Rough figures, taken from calculations and perturbed at random

formula, symmetry, case, functional, remark, result
diamond cubic Si, Fd-3m, Se on Si's site next to interstitial H, approximate HSE, -, (0/+) defect level above the top of the valence band 1.42 eV
m-HfO₂, -, C–W complex (C_O–W_Hf), approximate HSE, the host may rearrange around C_O–W_Hf(+8); C_O–W_Hf(+8) may not be converged; the host may rearrange around C_O–W_Hf(+7); C_O–W_Hf(+7) may not be converged; C_O–W_Hf can rearrange into a lower defect, (7+/8+) defect level above the top of the valence band 1.8 eV
alpha-Al2O3, R-3c, Mg on Al's site next to Zr on Al's site, approximate HSE, -, acceptor ionization energy (-/0) 6.58 eV
wurtzite GaN, P6₃mc, Sn–N complex (Sn_Ga–Nᵢ), approximate HSE, -, "pairing energy (Sn_Ga⁺ + Nᵢ⁰ → (Sn_Ga–Nᵢ)⁺, isolated defects minus complex) 0.13 eV"
4H-SiC, -, Al–Sc complex (Al_Si–Sc_Si), approximate HSE, -, "pairing energy (neutral pair from neutral constituents, isolated defects minus complex) 0.58 eV"
wurtzite AlN, P63mc, Hf on Al's site next to interstitial N, approximate HSE, -, "pairing energy (Hf_Al⁺ + Nᵢ⁺ → (Hf_Al–Nᵢ)²⁺, isolated defects minus complex) -0.45 eV"
zinc-blende GaAs, F-43m, Cu on Ga's site next to In on Ga's site, approximate HSE, -, (2-/-) defect level below the bottom of the conduction band 0.85 eV